Surrogate-model predictions

| Crystal | Symmetry | Case | Functional | Remark | Result |
|---|---|---|---|---|---|
| α-Al2O3 | R-3c | O atom at an interstitial site beside Zn replacing an Al atom | ML-estimated HSE06 | shallow levels aren't counted | thermodynamic charge transition level (-1/-3) from the valence band 4.65 eV |
| rock-salt MgO | - | complex of the Ag-on-Mg substitution and K occupying one Mg site at nearest-neighbour separation | ML-estimated HSE06 | shallow levels aren't counted | -1/-2 level relative to the VBM 2.83 eV |
| monoclinic HfO2 | - | nearest-neighbor pair of an O_i interstitial and P replacing a Hf atom | ML-predicted HSE06 | - | reaction energy gain for P_Hf(+1) + O_i(-2) → P_Hf–O_i(-1) 1.37 eV |
| fluorite CaF2 | - | extra Ni atom between lattice sites with a single Li interstitial as its nearest neighbour | ML-predicted HSE06 | - | binding energy (positive if they attract) (Fermi level at mid-gap) -0.29 eV |
| β-Si3N4 | - | first-neighbour pair formed by Sc substituting for Si and the C_Si substitutional defect | ML-predicted HSE06 | - | neutral binding energy 1.4 eV |
| monoclinic ZrO2 | P21/c | K at a site normally held by Zr and a single Mn atom replacing Zr side by side | ML-HSE06 | - | pair binding energy at total charge 0 1.13 eV |
| zinc-blende GaSb | F-43m | interstitial Ni next to interstitial O | surrogate HSE06 | - | Fermi-level-dependent binding energy at the valence band's top 0.22 eV |
| cubic AlAs | - | nearest-neighbor pair of interstitial H and interstitial C | ML-estimated HSE06 | shallow levels aren't counted | energy of the 0/-1 transition above the valence band top 1.05 eV |
| sinoite (Si2N2O) | - | empty O lattice site adjacent to the Cu interstitial | ML-estimated HSE06 | - | binding energy (positive if they attract) (v_O(0) + Cu_i(0) → v_O–Cu_i(0)) 2.22 eV |
| α-quartz SiO2 | - | interstitial Be paired with one N atom in place of a host O atom at nearest-neighbour distance | ML-predicted HSE06 | - | reaction energy gain for N_O(-1) + Be_i(+2) → N_O–Be_i(+1) 4.05 eV |
| CuAu-I ordered InGaAs2 | P-4m2 | C on In's site next to Ca on In's site, an ordered alloy | ML-HSE06 | - | binding energy for E_F pinned at the valence band's top 0.59 eV |
| anatase TiO2 | - | P at a Ti site beside substitutional Ga on the Ti sublattice | estimated HSE06 | - | stabilization energy of the pair in Ga_Ti(+1) + P_Ti(+1) → Ga_Ti–P_Ti(+2) 0.38 eV |